Machine-learning estimates for real and hypothetical materials (not simulated directly):

We ran ML-r²SCAN+rVV10 on bilayer TaOsSe4 (remark: this method failed a lab check) and found that its work of separation is 0.36 J/m².
We ran ML-r²SCAN+rVV10 on bilayer Ta2Te3 (remark: this method failed a lab check) and found that its work of separation is 0.35 J/m².
When bilayer HfSnTe4 is calculated with ML-r²SCAN+rVV10 (remark: this method failed a lab check), the work of separation is 0.33 J/m².
We ran ML-r²SCAN+rVV10 on bilayer InSb2S4Cl (remark: this method failed a lab check) and found that its work of separation is 0.41 J/m².